Surrogate-model predictions

1. fcc Pt(110)/rhombohedral Ni3S2(10-11) interface: estimated r2SCAN+rVV10 interface separation energy 2.99 J/m2
2. orthorhombic Cr3C2(001)/cubic Si(111) interface: estimated r2SCAN+rVV10 (remark: this method failed a lab check: work of separation) interface separation energy 3.37 J/m2
3. NaCl-type NdTe(100)/cubic Lu2Ti2O7(100) interface: estimated r2SCAN+rVV10 (remark: this method failed a lab check: work of separation) interface separation energy 1.14 J/m2
4. cubic LuRh2(111)/paraelectric BaAl2O4(0001) interface: estimated r2SCAN+rVV10 (remark: this method failed a lab check: work of separation) interface separation energy 3.63 J/m2
5. tetragonal PdHg(101)/hexagonal TaS2(0001) interface: estimated r2SCAN+rVV10 interface separation energy 0.92 J/m2
6. fcc Au(110)/cubic ZrB12(110) interface: estimated r2SCAN+rVV10 interface separation energy 3.15 J/m2
7. cubic CoSi2(111)/cubic Ca(111) interface: estimated r2SCAN+rVV10 interface separation energy 3.04 J/m2
8. Pm-3m HoHg(110) on Pmc21 ScAlN2(100) [wurtzite (11-20)]: estimated r2SCAN+rVV10 (remark: this method failed a lab check: work of separation) interface separation energy 1.94 J/m2
9. perovskite NdRhO3(100)/monoclinic Zn2V2O7(111) interface: estimated r2SCAN+rVV10 interface separation energy 2.05 J/m2
10. Al(111)/litharge-type PbO(001) stack: estimated r2SCAN+rVV10 (remark: this method failed a lab check: a work of adhesion's change between two substrates) work of interfacial separation per unit area 0.45 J/m2
11. tetragonal Mo3B2(100)/tetragonal Cu2HgSiTe4(001) interface: estimated r2SCAN+rVV10 (remark: this method failed a lab check: work of separation) interface separation energy 2.61 J/m2
12. α-Ta(110)/tetragonal ZrO2(001) interface: estimated r2SCAN+rVV10 (remark: this method failed a lab check: work of separation) interface separation energy 2.59 J/m2
13. Al(001)/Ga2O3(100) (β-gallia type) stack: estimated r2SCAN+rVV10 (remark: this method failed a lab check: a work of adhesion's change between two substrates) work of interfacial separation per unit area 0.69 J/m2
14. FeB-type ZrGe(010)/cubic LaH2(111) interface: estimated r2SCAN+rVV10 interface separation energy 1.98 J/m2
15. tetragonal Pt3Ge(101)/cubic SrTl(110) interface: estimated r2SCAN+rVV10 interface separation energy 2.51 J/m2
16. fcc Cu(100)/δ-Ni2Si(100) interface: estimated r2SCAN+rVV10 interface separation energy 3.67 J/m2
17. Pm-3m NbIr3(100) on F-43m AlP(100): estimated r2SCAN+rVV10 (remark: this method failed a lab check: work of separation) interface separation energy 4.29 J/m2
18. Tl(0001)/cubic perovskite-type KMgF3(110) stack: estimated r2SCAN+rVV10 (remark: this method failed a lab check: a work of adhesion's change between two substrates) work of interfacial separation per unit area 0.35 J/m2
19. Nb(110) on Ni2Si(210) (Co2Si structure): estimated r2SCAN+rVV10 (remark: this method has passed no lab check, and failed one on pairs that react) work of interfacial separation per unit area 4.37 J/m2
20. rhombohedral Sb(0001)/orthorhombic FeAl6(001) interface: estimated r2SCAN+rVV10 interface separation energy 0.98 J/m2
21. P42/mnm MgH2(110) on R-3m RbLaS2(0001): estimated r2SCAN+rVV10 interface separation energy 0.22 J/m2
22. rhombohedral AlF3(01-12)/orthorhombic Ag2SO4(011) interface: estimated r2SCAN+rVV10 interface separation energy 0.34 J/m2
23. P4/mcc NbTe4(100) on P63/mmc TiSe(10-10): estimated r2SCAN+rVV10 interface separation energy 1.06 J/m2
24. hexagonal HfB2(0001)/tetragonal PtS(110) interface: estimated r2SCAN+rVV10 (remark: this method failed a lab check: work of separation) interface separation energy 4.13 J/m2